A fitted model's guesses for known or invented materials.

NbAs6H10N2Cl4O2 (P-1) | ML-r2SCAN+rVV10 shifted to the HSE06 gap | n(0) 2.1
Ba3Na3As2P (P-62m) | ML-r2SCAN+rVV10 shifted to the HSE06 gap | refractive-index anisotropy at 589 nm 0.10
NiHfB2O6 (R-3) | ML-r2SCAN shifted to the HSE06 gap | nc(589 nm) 1.8
AgSc2RbS4 (Cmcm) | ML-r2SCAN+rVV10 shifted to the HSE06 gap | nc(589 nm) 2.8